Every entry in this file is a machine-learned estimate of what the listed functional would return, not a calculated or measured result. Some random noise has been added.

When the Sb(0001)/TiO2(110) (rutile type) interface after the addition of Zr at a coverage of 2.00 ML (remark: not checked against measurements) is treated with ML-predicted r²SCAN, the relaxed interfacial work of separation is 2.3 J/m2.
What does ML-predicted r²SCAN+rVV10 give for the relaxed work of separation (cost per unit area of detaching the film, with the impurity on the more favourable face) of the CuAu(101)/calcium hexaboride-type YB6(111) interface after the addition of 3.5e14 Cl atoms per square centimetre (remark: this method has passed no lab check, and failed one on pairs that react)? 0.3 J/m2.
ML-predicted r²SCAN+rVV10 predicts the work of separation (relaxed, with the impurity staying on whichever surface gives the lower energy) for the interface between Ni(001) and HfO2(-111) (baddeleyite type) containing Mn at 0.29 monolayer coverage (remark: this method failed a lab check: a work of adhesion's change between two substrates) to be 1.80 J/m2.
The ML-predicted r²SCAN+rVV10 value of the relaxed adhesion energy (work per area to split the interface, minimized over which surface keeps the impurity) for a film of Ir(111) on TaN(001) (rock salt type) with C impurities at 4.2e14 cm⁻² at the interface (remark: this method has passed no lab check, and failed one on pairs that react) is 3.70 J/m2.
In the case of Au(111) on rutile-type SnO2(110) with Si at a coverage of 0.58 ML between them (remark: this method failed a lab check: a work of adhesion's change between two substrates), the work of separation from ML-predicted r²SCAN+rVV10 is 2.42 J/m2.
The table lists the ML-predicted r²SCAN+rVV10 relaxed adhesion energy (work per area to split the interface, minimized over which surface keeps the impurity) for HfO2(-111) (baddeleyite type) coated with Cu(111), with 1.0e15 O atoms per square centimetre at the boundary (remark: this method failed a lab check: a work of adhesion's change between two substrates) as about 1.16 J/m2.
System: a film of TiN(001) on FeB-type HfSi(111) with Cl impurities at 3.1e14 cm⁻² at the interface (remark: this method has passed no lab check, and failed one on pairs that react); functional: ML-predicted r²SCAN+rVV10; interfacial work of separation: 0.79 J/m2.
If ML-predicted r²SCAN+rVV10 is used for a film of Ru(0001) on B-type pentoxide-type Ta2O5(100) with 6.2e14 F atoms per square centimetre at the interface (remark: this method failed a lab check: a work of adhesion's change between two substrates), the resulting relaxed work of separation (impurity left on the energetically preferred surface) is 1.23 J/m2.
Going by ML-predicted r²SCAN+rVV10, the relaxed separation work for the interface between Cr(110) and Co2Si-type Ni2Si(100) containing P at 3.9 atoms per nm² (remark: this method has passed no lab check, and failed one on pairs that react) should be about 2.9 J/m2.
The entry for the Al(111)/rock salt-type LiF(001) boundary decorated with an amount of N equivalent to 1/3 ML (remark: this method failed a lab check: a work of adhesion's change between two substrates) records the ML-predicted r²SCAN+rVV10 work of separation (relaxed, with the impurity staying on whichever surface gives the lower energy) as about 0.4 J/m2.
If ML-predicted r²SCAN is used for NiAl(110) on B-ended aluminium diboride-type ZrB2(0001) with C at 4.6 atoms per nm² trapped beneath the film (remark: not checked against measurements), the resulting interfacial work of separation (both surfaces relaxed, impurity retained by the one that binds it more strongly) is about 2.1 J/m2.
For the separation energy per unit area (after relaxation, impurity kept on the side that minimizes the energy) of the Pt(111)/rhombohedral trifluoride-type AlF3(01-12) junction incorporating 0.90 ML of Ti (remark: this method failed a lab check: a work of adhesion's change between two substrates), ML-predicted r²SCAN+rVV10 yields about 0.8 J/m2.
For Ir(001) on rutile-type RuO2(110) with 0.55 ML of B between them (remark: not checked against measurements), we find the ML-predicted r²SCAN work of separation (relaxed, with the impurity staying on whichever surface gives the lower energy) to be 2.1 J/m2.
